{"formula": "amorphous Si77La23 oxynitride with 14% N", "xc": "ML-DFT (r2SCAN)", "remark": "a learned potential made the glass", "ΔE_f [eV/atom]": -2.80}